Within ML-r2SCAN, Ca5 P2 S1 [Imm2] is found to have a minimum plasma frequency of 0.73 eV.
Al2 Ga1 Pd5 [Pbam] was studied in ML-r2SCAN, where its minimum plasma frequency equals 3.70 eV.
Within ML-r2SCAN, Co1 Ga2 Hf6 [P-62m] is found to have a minimum plasma frequency of 2.27 eV.
Within ML-r2SCAN, Ta3RuRh2 [P4/mmm] is found to have a minimum plasma frequency of 4.91 eV.
In3 Rh15 Ru5 Sc1 Ta16 [I4mm] was studied in ML-r2SCAN, where its minimum plasma frequency equals 1.48 eV.
Within ML-r2SCAN, Cs1 Mn2 P2 [I4/mmm] is found to have a minimum plasma frequency of 0.64 eV.
Within ML-r2SCAN, As4 Pd2 Sr3 [C2/m] is found to have a minimum plasma frequency of 1.42 eV.
MnSr4Al3 [R-3m] was studied in ML-r2SCAN, where its minimum plasma frequency equals 2.13 eV.